Estimates, from a fitted model

For each compound: ML-estimated bandgap [electron-volts]; ML-estimated zero-frequency dielectric constant; ML-estimated volume per atom [Å³]; ML-estimated enthalpy of formation [eV/atom]; ML-estimated linear thermal expansion coefficient [10⁻⁶/K]
TlAsO₂ 2.8, 16.4, 18.57, -1.16, 20.5
GeO0.08Te0.92 0.65, 83, 26.7, -0.25, 14.9
Ca₀.₁₅Cd₀.₈₅H₀.₂₄O₂ 3.0, 13.5, 12.50, -1.09, 15.2
K₆Zr₂O₇ (potassium zirconium oxide) 4.4, 9.3, 19.31, -2.53, 20.0
Na2.94Li0.06N 1.2, 8.0, 24.0, 0.04, 34.4
RbZn₄In₅Se₁₂ (rubidium zinc indium selenide) 2.0, 10.1, 27.2, -0.78, 11.3
Al4EuSe7 2.9, 9.9, 25.5, -1.34, 10.3
YSb2BrO3.4Mo0.6 1.4, 19.1, 19.39, -2.03, 14.0
Na₂ZnGeS₄ 3.2, 9.7, 21.9, -1.01, 19.3
Ga₁.₂₈Cu₀.₇₂S₂.₆₅ (gallium copper sulfide) 1.7, 9.8, 19.59, -0.77, 9.1
HfS4Cl6 2.8, 5.4, 27.4, -1.04, 29.4
Ba₂CrS₄ (barium chromium sulfide) 1.2, 13.9, 26.2, -1.74, 14.9
rhombohedral ZnAl₀.₈In₀.₂AsS (No. 160) 2.3, 10.0, 21.8, -0.78, 6.7
Sm₃Tl(SO)₃ 2.2, 19.5, 19.55, -2.61, 12.0
S₀.₉Fe₀.₁O 2.7, 6.0, 17.96, -0.96, 19.8
Mg(GaTe₂)₂ 1.8, 10.7, 31.2, -0.60, 9.2
Mn₆.₀₁Cu₀.₉₉SbO₁₂ 1.4, 15.0, 10.74, -1.85, 8.7
Al₃CoMo₂H₄O₁₄ 2.8, 6.9, 10.93, -2.14, 11.3
GdLaS3 2.1, 21.2, 23.7, -2.39, 12.3
Dy₂₁Rb₆Se₃₄H 1.7, 13.7, 28.6, -2.00, 14.1
Rb2Li2GeSe2.4O1.6 3.2, 8.2, 22.8, -1.55, 24.4
TlCu₂AsS₄ 1.4, 13.7, 20.9, -0.26, 10.5
Ba₀.₄Sr₀.₆V₂Co₃H₂O₁₀ 2.0, 10.5, 11.47, -1.99, 10.5
LaMgPO 2.1, 20.2, 19.16, -2.34, 11.6
OsPO 1.7, 17.9, 12.22, -1.08, 5.5
SmBiCr2O6 1.8, 37.8, 11.76, -2.47, 9.0
Gd₀.₃Sm₀.₇NaS₂ (gadolinium samarium sodium sulfide) 3.5, 13.5, 23.5, -2.05, 16.8
Ag₄SiP₁₀ 1.4, 13.5, 19.14, -0.12, 10.1
Si₃SbH₉ 4.4, 5.4, 15.12, 0.07, 24.7
Al₂BeS₄ (aluminum beryllium sulfide) 4.2, 10.5, 16.74, -1.34, 10.7
Rb₁.₇K₀.₃Zn₅Sb₄ (rubidium potassium zinc antimonide) 0.46, 16.5, 27.5, -0.32, 26.4
NaLi₂AlI₆ (sodium lithium aluminum iodide) 4.2, 7.0, 34.7, -1.21, 40.4